{"compound": "Zr₃Cd on a SiO₂ substrate", "method": "ML-r2SCAN meta-GGA", "remark": "a learned potential made the glass; this method failed a lab check", "effective work function (EWF) [eV]": 3.71}
{"compound": "monoclinic As₇LuMg₁₂O₃₁", "space_group": "P2₁/c, monoclinic", "system": "at T = 300 K", "method": "ML-r2SCAN meta-GGA", "lattice thermal conductivity without isotope scattering [W/m-K]": 5.1}
{"compound": "GdNiAl4", "space_group": "Cmcm", "method": "ML-r2SCAN meta-GGA", "elastic shear modulus [GPa]": 67}
{"compound": "orthorhombic Fe₄Ni₈P₃₂Si₁₆V₃", "space_group": "Immm, orthorhombic", "method": "ML-r2SCAN+rVV10, from the Fermi surface", "mean plasma energy ħω_p [eV]": 1.12}
{"compound": "MgWN2", "space_group": "P63/mmc", "system": "interstitial W", "method": "ML-r2SCAN with HSE06 band edges", "remark": "further charges may be stable", "ε(0/1+) − Ev [eV]": 1.14}
{"compound": "glassy 51.9SnO₂·24.4La₂O₃·23.7In₂O₃", "method": "ML-r2SCAN+rVV10", "remark": "a learned potential made the glass", "elastic modulus [GPa]": 99}
{"compound": "glassy Ge₀.₆₄Al₀.₃₆O₁.₀₀₇N₀.₅₄₂", "method": "ML-r2SCAN meta-GGA", "remark": "a learned potential made the glass", "εs": 9.6}
{"compound": "monoclinic Ba₆Ga₆Ge₈Y₁₃", "space_group": "C2/m, monoclinic", "method": "ML-r2SCAN meta-GGA", "bulk modulus B0 [GPa]": 47.7}
{"compound": "orthorhombic barium copper sulfur fluoride", "space_group": "Cmme, orthorhombic", "system": "nitrogen-for-sulfur substitution, optimal growth conditions for forming the defect", "method": "ML-r2SCAN with HSE06 band edges", "remark": "further charges may be stable", "defect formation energy at mid-gap [eV]": 3.47}
{"compound": "Mg4ZnCdAu6", "space_group": "Fm-3m", "method": "ML-r2SCAN meta-GGA", "unscreened plasma frequency [eV]": 8.03}
{"compound": "SiC (111)B [F-43m]/ilmenite-type CaSnO₃ (01-12)", "method": "ML-r2SCAN+rVV10 with HSE06 band edges", "valence band discontinuity ΔEv (positive if higher in SiC) [eV]": 2.50}
{"compound": "(20-1) triclinic Ce₈O₃₂V₇W surface", "space_group": "P1, triclinic", "method": "ML-DFT (PBEsol)", "E_surf [J/m²]": 0.72}